ML estimates for real and hypothetical materials

Crystal; Space group; Case; Theory; Remark; Result
a-HfO2/LaTi interface; -; -; ML-DFT-r2SCAN; "a learned potential made the glass; this method failed a lab check"; EWF 3.30 eV
Rh2Ba6SeI3; C2/m; -; ML-DFT-HSE06; -; predicted energy band gap 0.00 eV
Sn2AgAsS6; C2/c; -; ML-DFT-r2SCAN; -; electron band mass 0.64 m_0
amorphous Si60Al21Ta19 oxynitride with 38% N; -; -; ML-DFT-r2SCAN; a learned potential made the glass; formation energy -2.15 eV atom⁻¹
AlSb/In0.625Al0.375P on AlSb(001); -; -; ML-HSE06 with spin–orbit coupling; this method failed a lab check; hole barrier from the first layer into the second layer 0.40 eV
Cs3MoF8; I-42m; -; ML-DFT-HSE06; -; predicted energy band gap 3.12 eV
Te2Se2O3; P1; -; ML-DFT-HSE06; -; predicted energy band gap 1.81 eV
HfSr2O4; Cmmm; (201) surface plane, from the bulk band edges; ML-DFT-r2SCAN; -; ionization potential 4.71 eV
ScHfB4; Pbam; -; ML-DFT-r2SCAN; -; formation enthalpy -0.90 eV atom⁻¹
BPt2; Fd-3m; (111) surface plane; ML-DFT-PBEsol; -; work function Φ 5.47 eV
Ga2Au3Mg; P2/m; -; ML-DFT-r2SCAN; -; formation enthalpy -0.26 eV atom⁻¹
NiGe (111)–Ga (010) interface; -; -; ML-r²SCAN+rVV10; this method failed a lab check; work of separation W_sep 2.08 J/m^2